# Machine-learning estimates for possibly hypothetical materials (not first-principles results)

When the (10-11) rhombohedral GaAs3O9 surface (#166) is calculated with ML-r²SCAN+rVV10, the VBM depth below vacuum is 7.7 eV.
When Ru0.59Zr0.26Hf0.15 glass is calculated with ML-r2SCAN (remark: a learned potential made the glass; the modulus is about 15% above a fully relaxed glass's), the modulus of elasticity in tension is 115 GPa.
When Fm-3m Ni(111) on Fd-3m MgAl2O4(111) is calculated with ML-r²SCAN+rVV10 with HSE06 band edges (remark: this method failed a lab check), the n-type Schottky barrier is 3.4 eV.
We ran ML-r²SCAN+rVV10 on amorphous Zn72Mn28 oxide (remark: a learned potential made the glass) and found that its modulus of elasticity in tension is 80 GPa.
When the (10-11) trigonal Pt3Si2 surface (#164) is calculated with ML-r2SCAN, the surface energy γ is 1.3 J m⁻².
When Ba2FeInO5 (P21/m) (at 300 K) is calculated with ML-r²SCAN+U, the kL (no isotope scattering) is 2.2 W/(m·K).
We ran ML-r²SCAN+rVV10 with HSE06 band edges on InAs(111)A with a hexagonal ZnS(10-10) [4H polytype] overlayer and found that its VBO (ZnS − InAs) is -1.5 eV.
When S0.56Te0.28Sb0.16 glass is calculated with ML-r²SCAN+rVV10 (remark: a learned potential made the glass), the mass density (ρ) is 4.1 g/cm^3.